At the ML-HSE06+SOC level, a Ga0.5In0.5P/In0.4375Ga0.5625As0.8125P0.1875 heterostructure, pseudomorphic on Ge(110) (remark: this method failed a lab check) shows a conduction band step from In0.5Ga0.5P to In0.4375Ga0.5625As0.8125P0.1875 of -0.36 eV. According to ML-HSE06+SOC, an AlSb0.1875As0.8125/CdS0.6875Se0.125Te0.1875 heterostructure, pseudomorphic on Ga0.5Al0.5As(001) (remark: this method failed a lab check) has a conduction band step from AlAs0.8125Sb0.1875 to CdS0.6875Se0.125Te0.1875 of -0.77 eV. According to ML-HSE06+SOC, GaSb/GaAs0.0625Sb0.9375 on Hg0.6875Zn0.3125Se(001) (remark: this method failed a lab check) has a conduction band step from GaSb to GaAs0.0625Sb0.9375 of -0.09 eV. According to ML-HSE06+SOC, ZnS0.3125Se0.5625Te0.125/GaAs0.75P0.25 on AlP(001) (remark: this method failed a lab check) has a conduction band step from ZnS0.3125Se0.5625Te0.125 to GaAs0.75P0.25 of 0.16 eV. At the ML-HSE06+SOC level, a Ge/Cd0.375Mg0.625S0.4375Se0.5625 heterostructure, pseudomorphic on InP(110) (remark: this method failed a lab check) shows a conduction band step from Ge to Cd0.375Mg0.625S0.4375Se0.5625 of 0.50 eV. At the ML-HSE06+SOC level, a Ge/Ga0.0625Al0.9375P heterostructure, pseudomorphic on GaAs(001) (remark: this method failed a lab check) shows a conduction band step from Ge to Al0.9375Ga0.0625P of -0.40 eV. At the ML-HSE06+SOC level, In0.75Al0.25As0.75P0.25/In0.5625Al0.4375As on GaSb(001) (remark: this method failed a lab check) shows a conduction band step from In0.75Al0.25As0.75P0.25 to In0.5625Al0.4375As of 0.13 eV. According to ML-HSE06+SOC, a Zn0.0625Mg0.9375S0.75Se0.25/Ga0.75In0.25As heterostructure, pseudomorphic on GaAs(001) (remark: this method failed a lab check) has a conduction band step from Zn0.0625Mg0.9375S0.75Se0.25 to In0.25Ga0.75As of -0.70 eV. According to ML-HSE06+SOC, a Ga0.375In0.625As/Ga0.375In0.625P heterostructure, pseudomorphic on GaAs(001) (remark: this method failed a lab check) has a conduction band step from In0.625Ga0.375As to In0.625Ga0.375P of 0.51 eV. According to ML-HSE06+SOC, a Mg0.9375Cd0.0625S/InP heterostructure, pseudomorphic on ZnSe(110) (remark: this method failed a lab check) has a conduction band step from Cd0.0625Mg0.9375S to InP of -0.66 eV. At the ML-HSE06+SOC level, a Ge0.875Si0.125/AlP0.375As0.625 heterostructure, pseudomorphic on Si(001) (remark: this method failed a lab check) shows a conduction band step from Si0.125Ge0.875 to AlAs0.625P0.375 of -0.30 eV. According to ML-HSE06+SOC, a Mg0.8125Cd0.1875S/Al0.875Ga0.125As0.625Sb0.375 heterostructure, pseudomorphic on GaSb(001) (remark: this method failed a lab check) has a conduction band step from Cd0.1875Mg0.8125S to Al0.875Ga0.125As0.625Sb0.375 of 0.09 eV.